Estimated by a model fitted to DFT

surrogate r2SCAN+rVV10 run on Co2Si(100) [Pnma] grown on YNbO4(010) [C2/c] (remark: this method failed a lab check: work of separation) finished: work of separation W_sep = 1.57 J m⁻²
surrogate r2SCAN+rVV10 run on LiPb(11-20) [R-3m] grown on LaYO3(100) [Pnma] (remark: this method failed a lab check: work of separation) finished: work of separation W_sep = 1.01 J m⁻²
surrogate r2SCAN+rVV10 run on FePt(001) [P4/mmm] grown on MoO2(010) [P21/c] finished: work of separation W_sep = 2.47 J m⁻²
surrogate r2SCAN+rVV10 run on TbTe(100) [Fm-3m] grown on GeO2(100) [P42/mnm] (remark: this method failed a lab check: work of separation) finished: work of separation W_sep = 1.78 J m⁻²
surrogate r2SCAN+rVV10 run on SiO2(110) [I-42d] grown on CdS(11-20) [P63mc] finished: work of separation W_sep = 0.94 J m⁻²
surrogate r2SCAN+rVV10 run on IrO2(101) [P42/mnm] grown on SrGa4(103) [I4/mmm] finished: work of separation W_sep = 2.76 J m⁻²
surrogate r2SCAN+rVV10 run on Ni(111) coating on Li2O(111) (antifluorite structure) (remark: this method failed a lab check: a work of adhesion's change between two substrates) finished: work of separation W_sep = 0.73 J m⁻²
surrogate r2SCAN+rVV10 run on Nb5Ge3(110) [I4/mcm] grown on Zr3GeO8(001) [I-42m] (remark: this method failed a lab check: work of separation) finished: work of separation W_sep = 2.44 J m⁻²
surrogate r2SCAN+rVV10 run on Ta3B2(100) [P4/mbm] grown on InGaSb2(112) [P-4m2] [zincblende (110)] (remark: this method failed a lab check: work of separation) finished: work of separation W_sep = 2.04 J m⁻²
surrogate r2SCAN+rVV10 run on Os(0001) coating on SnO(001) (litharge structure) (remark: this method failed a lab check: a work of adhesion's change between two substrates) finished: work of separation W_sep = 1.72 J m⁻²
surrogate r2SCAN+rVV10 run on P-6m2 ZrTe(10-10) on C2/c Cu6Sn5(001) finished: work of separation W_sep = 0.82 J m⁻²
surrogate r2SCAN+rVV10 run on Nb2O5(100) [C2/c] grown on GeO2(10-10) [P3121] finished: work of separation W_sep = 2.69 J m⁻²